According to ML-DFT-r2SCAN, tetragonal PtIr₄Mg₅ (P4/mmm, No. 123) has an elastic stiffness C12 of 108 GPa. At the ML-r2SCAN shifted to the HSE06 gap level, triclinic SrCuZnV₂O₈ (P-1, No. 2) shows a direct optical absorption coefficient α at λ = 589 nm of 0.0 per μm. According to ML-r2SCAN+rVV10, orthorhombic PdTl₂Br₂I₂ (Cmmm, No. 65) has a ΔHf (incl. SOC) of -0.59 eV/atom. At the ML-DFT-r2SCAN level, cubic Ga₂Ti₂O₇ (Fd-3m, No. 227) (at a temperature of 300 K) shows a wavenumber below which vibrational modes carry 90% of the heat current of 335 cm-1. According to ML-r2SCAN+rVV10 with HSE06 band edges, Mg on In's site in InAl2Sb3 (Cc) (remark: further charges may be stable) has a charge-state transition level (-/0) under the CBM of 1.60 eV. According to ML-r2SCAN+rVV10 with HSE06 band edges, monoclinic SrBi₂O₄(100) covered by orthorhombic KAs(001) has a ΔEc (KAs relative to SrBi₂O₄) of 0.43 eV. At the ML-r2SCAN+U level, monoclinic Ti₂NiCaO₆ (C2/c, No. 15) shows a frequency of the highest phonon mode of 893 cm-1. According to ML-r2SCAN+SOC, trigonal MgCoAcP₂ (P3m1, No. 156) has a conduction band spin-splitting energy of 4.1 meV.